{"compound": "cubic copper (Cu)", "space_group": "Fm-3m", "system": "Ag at infinite dilution", "method": "ML-r²SCAN", "enthalpy of dissolution of the solute from its elemental form [eV]": 0.6}